Rough figures, taken from calculations and perturbed at random.

Approximate r²SCAN solute energy within Al0.25Ga0.75As referenced to that within GaAs for Bi in place of As at the interface of Al0.25Ga0.75As on GaAs(001) (1.56×10¹⁴ per cm²): 0.2 eV.
Property: impurity energy in bulk germanium relative to bulk silicon; system: an interfacial Mg_Ge or Mg_Si defect in the Ge/Si(111) heterostructure (1.95×10¹⁴ cm⁻²); approximate HSE value: -1.1 eV.
For S substituting for Ge or Si at the Si0.5Ge0.5/Si(001) heterointerface (1.69×10¹⁴ cm⁻²) (remark: the alloy is an ordered stand-in), the site energy inside Si0.5Ge0.5 with respect to that inside Si expected from approximate r²SCAN is about 0.0 eV.
For the solute energy within In0.25Ga0.75As referenced to that within GaAs of substitutional Se on the As site at the In0.25Ga0.75As/GaAs(001) interface (1.56×10¹⁴ cm⁻²), approximate HSE yields -0.10 eV.
Using approximate r²SCAN, we find that the site energy inside Si0.5Ge0.5 with respect to that inside Si for H as an interstitial at the interface of Si0.5Ge0.5 on Si(111) (1.95×10¹⁴ per cm²) (remark: the alloy is an ordered stand-in) is about 0.13 eV.
Going by approximate HSE, the solute energy within In0.5Al0.5As referenced to that within InP for O in place of As or P at the interface of In0.5Al0.5As on InP(001) (1.43×10¹⁴ per cm²) should be about -0.8 eV.
Our approximate HSE estimate of the site energy inside Si0.5Ge0.5 with respect to that inside Si for Sb substituting for Ge or Si at the Si0.5Ge0.5/Si(110) heterointerface (1.19×10¹⁴ cm⁻²) (remark: the alloy is an ordered stand-in) is about 0.27 eV.
Next is N substituting for Ge or Si at the Si0.5Ge0.5/Si(111) heterointerface (1.95×10¹⁴ cm⁻²) (remark: another sort of site lies lower; the alloy is an ordered stand-in), where approximate r²SCAN puts the site energy inside Si0.5Ge0.5 with respect to that inside Si at 0.09 eV.
The approximate HSE prediction for the solute energy within AlN referenced to that within GaN of an interstitial fluorine atom at the interface of AlN grown on (0001)-oriented GaN (2.85×10¹⁴ cm⁻²) is -0.7 eV.
The approximate HSE number for the partitioning energy (bulk Ge minus bulk Si0.25Ge0.75) of Sn_Ge or Sn_Si at the Ge/Si0.25Ge0.75(001) heterointerface (1.59×10¹⁴ cm⁻²) (remark: the alloy is an ordered stand-in) is about -0.06 eV.
Approximate r²SCAN solute energy within In0.5Ga0.5P referenced to that within GaAs for O replacing As or P at the interface of In0.5Ga0.5P grown on GaAs(001) (1.56×10¹⁴ cm⁻²): -0.4 eV.
Question: For substitutional O on the N site at the Al0.25Ga0.75N/GaN(0001) interface (2.85×10¹⁴ cm⁻²), what is the solute energy within Al0.25Ga0.75N referenced to that within GaN in approximate r²SCAN? Answer: 0.04 eV.
Note that the approximate HSE site energy inside Si0.5Ge0.5 with respect to that inside Si for Zn substituting for Ge or Si at the Si0.5Ge0.5/Si(110) heterointerface (1.19×10¹⁴ cm⁻²) (remark: the alloy is an ordered stand-in) is -0.68 eV.
The value we adopt for the approximate r²SCAN impurity energy in bulk germanium relative to bulk silicon of Se in place of Ge or Si at the interface of Ge on Si(001) (1.69×10¹⁴ per cm²) is about 0.13 eV.
